# A fitted model's guesses for possibly hypothetical materials (not simulated directly)

[ML-DFT (r2SCAN)] MnSnF4 (space group P-1): index of refraction = 1.78
[ML-HSE06, of the electrons alone, at long wavelengths] Gd12GeO20 (space group I23): index of refraction = 1.97
[ML-hybrid DFT (HSE06)] SrZnO2 (space group Cmcm): index of refraction = 1.91
[ML-r2SCAN and r2SCAN+rVV10] K6O2Se (space group P-31m): index of refraction = 1.77
[ML-r2SCAN+U and HSE06] CaFeO6SrTa (space group P3m1): index of refraction = 2.12
[ML-DFT (r2SCAN)] K5O5Sb (space group C2/m): index of refraction = 1.70
[ML-hybrid DFT (HSE06)] barium platinate (BaPtO3) (space group P63cm): index of refraction = 2.13
[ML-hybrid DFT (HSE06)] Nb3Ni8O18P (space group R-3m): index of refraction = 2.19